Estimates, from a fitted model

# ML-estimated band gap [eV]; ML-estimated bulk modulus B [GPa]; ML-estimated static dielectric constant; ML-estimated elastic modulus [GPa]
BaNaPr$_{5}$O$_{9}$: 4.5 106 27.7 130
GaP$_{2}$Cl$_{9}$: 4.3 7.8 4.72 12
GaAs$_{0.91}$P$_{0.09}$: 1.5 75 12.9 110
Rb$_{6}$P$_{6}$Pd$_{5}$Se$_{22}$: 1.6 14.4 9.1 20
TiCuSe2: 0.56 59 22.1 75
CaNbPO2: 1.1 113 30.7 150
SrYb6Si7O24: 4.2 139 10.1 180
Al$_{0.31}$Ga$_{1.69}$O$_{3}$: 5.2 187 10.8 230
Rb$_{2}$HfTe$_{4}$Ag$_{2}$: 1.8 18.6 9.2 24
Ag$_{0.88}$Ba$_{6}$Sn$_{6.12}$S$_{16}$: 1.7 40.1 18.9 54
vacancy-ordered double perovskite Br$_{6}$Cs$_{2}$Ru: 1.5 11.6 6.8 15
Na2.95Ag0.05TeClO4: 3.6 39.9 6.5 47
SrNaCl$_{3}$: 7.3 26.5 7.4 32
CaK$_{2}$GeS$_{4}$: 3.7 26.5 9.4 34
GaLuBr$_{6}$: 4.2 13.1 6.1 19
K2InAgCl6: 3.6 25.9 8.1 25
CaGeN2 (space group R-3m): 3.4 124 15.6 170
NdCr0.85Sc0.15O3: 3.1 189 21.0 250
Lu$_{0.2}$Dy$_{0.8}$VO$_{4}$: 3.7 134 11.1 140
Eu$_{0.78}$Sr$_{0.22}$MnO$_{3}$: 1.3 185 22.6 210
Sr$_{2}$Cu$_{0.03}$Pd$_{0.97}$O$_{3}$: 1.5 112 11.9 160
NaPS$_{3}$: 2.8 17.2 8.5 22
MgGeS$_{2}$ (space group Pna2$_{1}$): 2.3 50 19.6 71
NaGdCdSe3: 2.5 38.9 14.1 46
Ta2Y4AuNO11: 2.6 158 22.9 170
Gd3.44Sc0.56S6: 2.0 84 20.9 90
Ba$_{0.95}$Mg$_{0.05}$HgAs$_{2}$S$_{7}$ (space group P$\bar{1}$): 2.3 26.3 12.8 35
Tl$_{2}$SeBr$_{6}$ (space group P4/mnc): 2.1 19.0 13.9 21
Sr$_{2}$Pd$_{0.98}$Fe$_{0.02}$O$_{3}$: 1.4 113 12.1 160
SrMnH9: 2.7 32.3 9.0 58
NiGa$_{0.4}$Al$_{1.6}$S$_{4}$: 1.4 55 10.1 78
Li$_{4.28}$Al$_{0.72}$TeO$_{6}$: 5.0 98 10.8 150